Estimates, from a fitted model

For each compound: ML-estimated heat conductivity [W/(m K)]; ML-estimated formation enthalpy [eV/atom]; ML-estimated bulk modulus [GPa]
Ba0.8Sr0.2Ga2GeSe6 | 0.61 -1.00 37.1
Cu0.27Sr0.73F2 | 2.1 -3.59 71
YbCd2Si2 | 18 -0.30 70
rhombohedral CrSnTe3 [R-3] | 1.2 -0.31 33.1
In0.43Ga0.57N | 37 -0.42 162
Cr2In2Te | 3.7 -0.18 56
CaIn2Sb2 | 2.4 -0.51 44.2
S2Ge0.3Si0.7 | 3.6 -0.72 24.0
GePbS2 | 0.8 -0.47 40.8
cubic HgH2 [Fm-3m] | 3.1 0.26 16.9
K5GeSb3 | 0.9 -0.49 17.2
BaWF6 | 1.7 -3.25 45.6
Ge2SiFe4O10 | 2.8 -1.97 133
monoclinic V8O23 [P2/c] | 3.5 -2.19 53
Mg0.4Cd0.6O | 6.0 -2.00 146
Ca1.004Mg0.982Fe0.011Mn0.003C1.8Si0.2O6 | 4.9 -2.46 101
Zr0.9Y0.1O1.926 | 2.9 -3.80 183
Sr2.88Fe0.09Mn0.03Al2Ge3O11.4S0.6 | 2.5 -2.77 97
Fe1.87Mg0.13SiO4 | 2.9 -2.26 144
AsS5 | 2.0 -0.06 10.2
GaAsSe4 | 1.6 -0.34 21.8
Hf0.35Zr0.65F4 | 2.9 -4.01 86
orthorhombic CsRb2I3 [Pnma] | 0.79 -1.74 11.0
Sr0.84Mg0.16CS3 | 1.0 -0.99 32.6
Mn3Ge2Te6 | 1.6 -0.34 28.3
Tl9SbSe6 | 0.31 -0.34 23.2
BaMg3Ti4O12 | 3.0 -3.29 148
Hg0.42Cd0.42Be0.04Ba0.12Se | 0.39 -0.68 44.5
Y2Mn3Sb4S12 | 0.9 -0.97 44.1
Cl0.99HgO0.01 | 0.57 -0.68 17.5
Ti3SiC1.8Al0.2 | 30 -0.89 174
Ba0.7Sr0.3F2 | 3.1 -4.19 59